Calculated results with some random noise added

According to approximate hybrid DFT (HSE06), a complex of Ge replacing Zr and Sr replacing Zr in m-ZrO$_{2}$ (remark: the host may rearrange around Ge_Zr–Sr_Zr(0); the host may rearrange around Sr_Zr(0)) has a binding energy E$_{b}$ (positive if bound) for neutral pair from neutral constituents of 1.15 eV. At the approximate hybrid DFT (HSE06) level, a complex of Se replacing P and a H interstitial defect in zinc blende InP (F$\bar{4}$3m) shows a binding energy E$_{b}$ (positive if bound) for (Se$_{\mathrm{P}}$-H$_{\mathrm{i}}$)$^{×}$ from Se$_{\mathrm{P}}^{•}$ + H$_{\mathrm{i}}$′ of 0.71 eV.